Machine-learning estimates, not calculations

With ML-predicted HSE06, we obtain for a complex of Sb in place of one Si atom and a Na_i interstitial in diamond cubic Si (Fd-3m) a binding energy (positive if they attract) (Sb_Si(+1) + Na_i(+1) + 2 e⁻ → Sb_Si–Na_i(0)) of -0.05 eV. With ML-estimated HSE06, we obtain for the As_Ga-Li_i complex in wurtzite GaN a binding energy (positive if they attract) (between neutral defects) of 0.4 eV. With estimated HSE06, we obtain for K at a site normally held by Ge and Mg on the Ge sublattice side by side in rutile GeO2 an energy released by the reaction K_Ge(-1) + Mg_Ge(-2) → K_Ge–Mg_Ge(-3) of 0.55 eV. With surrogate HSE06, we obtain for the Te_O-V_Hf pair in monoclinic HfO2 (P21/c) a defect-pair binding energy for Te_O(+4) + v_Hf(0) → Te_O–v_Hf(+4) of 8.21 eV. With estimated HSE06, we obtain for the V_N-Li_i pair in bulk hexagonal BN a binding energy in the neutral charge state of 3.8 eV. Calculations on the Ca_Ti-Ta_Sr complex in tetragonal SrTiO3 with ML-HSE06 yield a binding energy, neutral complex from neutral partners of 5.26 eV. Calculations on a nearest-neighbor pair of an extra, interstitial fluorine atom and a Be_i interstitial in alpha-quartz SiO2 (P3221) with ML-estimated HSE06 yield an association energy for Be_i(0) + F_i(-1) → Be_i–F_i(-1) of 0.5 eV. Calculations on Sn in place of one C atom beside F in place of one Si atom in 4H-SiC with estimated HSE06 yield an equilibrium binding energy at the valence band's top of 1.58 eV. Calculations on H at an interstitial site in the first coordination shell of an interstitial Be atom in θ-Al2O3 (C2/m) with surrogate HSE06 yield a binding energy at E_F = mid-gap of 0.14 eV. With ML-HSE06, we obtain for Cl on N's site next to Sn on Al's site in wurtzite AlN a binding energy (Fermi level at mid-gap) of -1.38 eV. With estimated HSE06, we obtain for Ta in place of one Ti atom next to a Cr_i interstitial in rutile TiO2 a binding energy evaluated at the host's own trapped hole's level of -0.07 eV. With ML-predicted HSE06, we obtain for a single Sc atom replacing Zr and one In atom in place of a host Zr atom on neighbouring sites in monoclinic ZrO2 (P21/c) a binding energy with pair and constituents neutral of 1.02 eV. Calculations on the F_i-H_i pair in rock-salt MgO with ML-predicted HSE06 yield a binding energy of the neutral pair of 5.65 eV. Calculations on the Na_Si-Ni_Si pair in hafnon, HfSiO4 with surrogate HSE06 yield a binding energy with pair and constituents neutral of 1.21 eV. With surrogate HSE06, we obtain for interstitial Cu beside Ge in place of one W atom in 2H-WSe2 (P63/mmc) a pair binding energy at total charge 0 of 0.56 eV. Calculations on a Ta_La substitution beside Sn in place of one La atom in hexagonal La2O3 with ML-predicted HSE06 yield a binding energy (positive if they attract) (Sn_La(-3) + Ta_La(0) → Sn_La–Ta_La(-3)) of 0.72 eV.